C6H18MnN4Ga3Sn (P-1); ML-r²SCAN+rVV10; energy difference from the first conduction band to the next with the same spin 0.15 eV
LiFeInWO6 (P1); ML-r2SCAN; energy difference from the first conduction band to the next with the same spin 0.06 eV
barium platinum plutonium oxide Ba2PtPuO6 (Fm-3m); ML-r2SCAN; energy difference from the first conduction band to the next with the same spin 0.05 eV
cesium palladium iridium oxide Cs2PdIrO6 (P-3m1); ML-r2SCAN; energy difference from the first conduction band to the next with the same spin 0.01 eV
FrCe(SeO4)2 (P-3); ML-r²SCAN+U; energy difference from the first conduction band to the next with the same spin 0.11 eV
calcium chromium niobium oxide Ca2CrNbO6 (P2_1/c); ML-r²SCAN+U; energy difference from the first conduction band to the next with the same spin 0.14 eV
francium cerium cadmium selenide FrCeCdSe3 (Cmcm); ML-r²SCAN+rVV10; energy difference from the first conduction band to the next with the same spin 0.01 eV
La2CoHf3O10 (I-4m2); ML-r²SCAN+U; energy difference from the first conduction band to the next with the same spin 0.21 eV
Ge14H28VNa2O20 (P-1); ML-r²SCAN+U+rVV10; energy difference from the first conduction band to the next with the same spin 0.32 eV
lithium manganese titanium sulfide Li2Mn2TiS6 (C2/m); ML-r2SCAN; energy difference from the first conduction band to the next with the same spin 0.19 eV
K2NiMn2O6 (Cmce); ML-r²SCAN+U; energy difference from the first conduction band to the next with the same spin 0.03 eV
potassium cobalt iridium chloride KCoIrCl6 (C2); ML-r²SCAN+U+rVV10; energy difference from the first conduction band to the next with the same spin 0.11 eV
radium copper strontium fluoride Ra2Cu2SrF12 (P-1); ML-r²SCAN+U; energy difference from the first conduction band to the next with the same spin 0.02 eV
Ba7Sr3Mn14Sb14As2 (P-1); ML-r2SCAN; energy difference from the first conduction band to the next with the same spin 0.03 eV
potassium silver chromium chloride KAgCrCl6 (C2); ML-r²SCAN+U+rVV10; energy difference from the first conduction band to the next with the same spin 1.46 eV
Rb8Pu2TlGa3F28 (I4/mmm); ML-r2SCAN; energy difference from the first conduction band to the next with the same spin 0.03 eV
barium tantalum rhenium oxide Ba2Ta3ReO12 (R-3m); ML-r²SCAN+U; energy difference from the first conduction band to the next with the same spin 0.50 eV
calcium iron fluoride Ca2Fe3F10 (P2_1/c); ML-r²SCAN+U; energy difference from the first conduction band to the next with the same spin 0.06 eV
Ce2NCl3 (I41/a); ML-r²SCAN+U; energy difference from the first conduction band to the next with the same spin 0.00 eV
Ni2InSeS2 (P1); ML-r2SCAN; energy difference from the first conduction band to the next with the same spin 0.09 eV
Sr2BiCu2GaO7 (Ima2); ML-r2SCAN; energy difference from the first conduction band to the next with the same spin 0.01 eV
Na3Ba2RuO6 (C2/m); ML-r2SCAN; energy difference from the first conduction band to the next with the same spin 0.03 eV
TlFe2O3 (P21/m); ML-r²SCAN+U; energy difference from the first conduction band to the next with the same spin 0.03 eV
MgMnGa4S8 (P-4); ML-r2SCAN; energy difference from the first conduction band to the next with the same spin 0.08 eV
CsYVNiCl9 (P2_12_12_1); ML-r²SCAN+U; energy difference from the first conduction band to the next with the same spin 0.01 eV
Ba8Sm4CuTe3O24 (I4/mmm); ML-r2SCAN; energy difference from the first conduction band to the next with the same spin 1.11 eV
Hg3CrO2F6 (C2/m); ML-r²SCAN+U+rVV10; energy difference from the first conduction band to the next with the same spin 0.64 eV
potassium copper bromide K2Cu2Br7 (P-1); ML-r²SCAN+rVV10; energy difference from the first conduction band to the next with the same spin 0.62 eV
Ba7Lu3CuIr2O21 (P2_1/c); ML-r2SCAN; energy difference from the first conduction band to the next with the same spin 0.01 eV
CeLaO2Te (I4mm); ML-r2SCAN; energy difference from the first conduction band to the next with the same spin 0.12 eV
rubidium yttrium manganese selenide RbYMnSe3 (Cmcm); ML-r²SCAN+rVV10; energy difference from the first conduction band to the next with the same spin 0.02 eV
Ni2Fe3Ge6WO24 (R3); ML-r²SCAN+U; energy difference from the first conduction band to the next with the same spin 0.09 eV